Estimates for ideal, clean interfaces

surrogate r2SCAN+rVV10 predicts that CsCl-type YbIn(111) on cubic ZrRu(100) has a work of separation of 3.53 J/m². surrogate r2SCAN+rVV10 predicts that Pm-3m ZrRu(100) on P21/c Pt5Se4(001) has a work of separation of 3.35 J/m². surrogate r2SCAN+rVV10 gives Pb(001) on SrO-terminated cubic perovskite-structured SrTiO3(001) (remark: this method failed a lab check: a work of adhesion's change between two substrates) a work of separation of 0.4 J/m². surrogate r2SCAN+rVV10 predicts that FeB-type ZrGe(110) on orthorhombic PtSi(101) has a work of separation of 2.6 J/m². surrogate r2SCAN+rVV10 gives Pt3Sn(111) on pseudobrookite-structured Ta3N5(110) (remark: this method failed its lab check) a work of separation of 1.57 J/m². surrogate r2SCAN+rVV10 predicts that Pm-3m ThRh3(111) on P-3m1 HfS2(0001) (remark: this method failed a lab check: work of separation) has a work of separation of 1.34 J/m². surrogate r2SCAN+rVV10 gives rhombohedral CuAlO2(01-12) on orthorhombic Sr3P4(010) a work of separation of 0.8 J/m². surrogate r2SCAN+rVV10 gives cubic PdCu3(100) on trigonal MgBr2(0001) (remark: this method failed a lab check: work of separation) a work of separation of 0.35 J/m². surrogate r2SCAN+rVV10 gives rutile RuO2(101) on fcc Co(111) a work of separation of 3.04 J/m². surrogate r2SCAN+rVV10 predicts that Pnma FeB(110) on Fm-3m NdSe(100) has a work of separation of 2.05 J/m². surrogate r2SCAN+rVV10 gives cubic TiW(110) [bcc (110)] on CrB-type NiB(010) a work of separation of 4.37 J/m². surrogate r2SCAN+rVV10 gives tetragonal MnF2(101) on orthorhombic TcP3(100) a work of separation of 0.7 J/m². surrogate r2SCAN+rVV10 gives cubic YB6(110) on orthorhombic BaTiO3(010) (remark: this method failed a lab check: work of separation) a work of separation of 1.99 J/m². surrogate r2SCAN+rVV10 gives Mo(110) on FeSi-structured RhSi(001) (remark: this method has passed no lab check, and failed one on pairs that react) a work of separation of 4.16 J/m². surrogate r2SCAN+rVV10 gives Fm-3m Ir(111) on Pnma YScO3(110) (remark: this method failed a lab check: work of separation) a work of separation of 1.59 J/m². surrogate r2SCAN+rVV10 gives Nb(110) on HfGeO4(001) (scheelite structure) (remark: this method failed a lab check: a work of adhesion's change between two substrates) a work of separation of 2.98 J/m². surrogate r2SCAN+rVV10 gives R-3m Sr2NBr(0001) on F-43m ZnSe(111)A a work of separation of 0.86 J/m². surrogate r2SCAN+rVV10 gives Pm-3m FeNi3(111) on Pm-3m NdZn(100) a work of separation of 3.26 J/m². surrogate r2SCAN+rVV10 gives Pm-3m CuAu3(100) on Pnma IrGe(011) a work of separation of 2.57 J/m². surrogate r2SCAN+rVV10 predicts that cubic V3Si(100) on monazite NdPO4(010) (remark: this method failed a lab check: work of separation) has a work of separation of 1.34 J/m². surrogate r2SCAN+rVV10 gives orthorhombic PtGe2(010) on tetragonal LaOF(100) (remark: this method failed a lab check: work of separation) a work of separation of 1.18 J/m². surrogate r2SCAN+rVV10 gives Ni(001) on Mn5Si3-structured Ti5Si3(10−10) (remark: this method has passed no lab check, and failed one on pairs that react) a work of separation of 5.2 J/m². surrogate r2SCAN+rVV10 gives hexagonal Hf(10-11) on orthorhombic PtGe(101) a work of separation of 4.05 J/m². surrogate r2SCAN+rVV10 predicts that Ir(001) on TiC(110) (rock salt structure) (remark: this method has passed no lab check, and failed one on pairs that react) has a work of separation of 5.67 J/m². surrogate r2SCAN+rVV10 predicts that fcc Co(100) on Ruddlesden-Popper Ca3Ti2O7(100) (remark: this method failed a lab check: work of separation) has a work of separation of 0.95 J/m². surrogate r2SCAN+rVV10 predicts that A-type Nd2O3(01-11) on rhombohedral La2GeI2(0001) has a work of separation of 0.32 J/m². surrogate r2SCAN+rVV10 gives cubic Nb3Pt(100) on rock-salt NdSb(100) a work of separation of 2.29 J/m². surrogate r2SCAN+rVV10 gives P-3m1 MgAl2C2(10-11) on Pnma SrCaSn(001) a work of separation of 0.93 J/m². surrogate r2SCAN+rVV10 predicts that tetragonal InBi(001) on rhombohedral BaSnF6(01-12) (remark: this method failed a lab check: work of separation) has a work of separation of 0.35 J/m². surrogate r2SCAN+rVV10 predicts that Pmmn TaNi3(010) on P213 FeSi(100) (remark: this method failed a lab check: work of separation) has a work of separation of 5.23 J/m². surrogate r2SCAN+rVV10 gives Na(110) on orthorhombic perovskite-structured SrHfO3(001) (remark: this method failed a lab check: a work of adhesion's change between two substrates) a work of separation of 0.71 J/m². surrogate r2SCAN+rVV10 gives P21/c MoO2(010) on Fm-3m Ir(111) a work of separation of 2.32 J/m².